Within ML-r2SCAN with HSE06's shift, amorphous La52Hf31Al17 oxide (remark: a learned potential made the glass; this method failed a lab check) is found to have a predicted Tauc gap of 5.47 eV.
Within ML-r²SCAN, InRuY (space group P-62m, #189) is found to have a plasma frequency of 2.92 eV.
Within ML-r2SCAN+rVV10, B15H8Br2N2 (space group P-1, #2) is found to have a formation energy of -0.19 eV/atom.
A dilute Ba solute in tungsten was studied in ML-r²SCAN, where its heat of solution from its element equals 7.27 eV.
Within ML-r2SCAN+rVV10, amorphous gallium silicon boron oxide (Ga0.57Si0.34B0.09O1.67) (remark: a learned potential made the glass) is found to have a formation energy of -2.36 eV/atom.
Within ML-r²SCAN, Ti3Ta on amorphous Al2O3 (remark: a learned potential made the glass; this method failed a lab check) is found to have an effective work function of 3.73 eV.
Ti4Ca3RaO12 (space group P21/c, #14) was studied in ML-r²SCAN, where its electron effective mass equals 0.87 m_e.
the GaAs0.8125Sb0.1875/Al0.0625Ga0.9375As interface on a (001) GaAs substrate was studied in ML-HSE06 + SOC (remark: this method failed a lab check), where its hole barrier from the first layer into the second equals 0.34 eV.
Within ML-r²SCAN, amorphous titanium niobium aluminum oxide (Ti0.66Nb0.26Al0.08O2.09) (remark: a learned potential made the glass) is found to have a static dielectric constant of 27.1.
Within ML-r²SCAN, Cd3U6Sr2BaO24 (space group P1, #1) is found to have a bulk modulus of 114 GPa.
KRbO (space group P-3m1) was studied in ML-HSE, where its predicted band gap equals 2.57 eV.
amorphous Ti-Zr-Al (18 at.% Zr and 16 at.% Al, balance Ti) was studied in ML-r²SCAN (remark: a learned potential made the glass), where its formation energy equals -0.03 eV/atom.
Within ML-GGA-PBEsol, the (115) surface of Co3C2 (space group Fddd) is found to have a work function of 5.13 eV.
LaSi on amorphous HfSiO4 was studied in ML-r²SCAN (remark: a learned potential made the glass), where its unrelaxed work of separation equals 2.11 J/m².
Al substituting for Hf in HfBa2O4 (space group I4/mmm, #139) was studied in ML-r2SCAN with HSE06 band edges (remark: further charges may be stable), where its transition level above valence band (0/-1) equals 1.08 eV.
Within ML-r2SCAN+rVV10, the VOCl3 homobilayer (remark: this method failed a lab check) is found to have a work of separation of 0.172 J/m².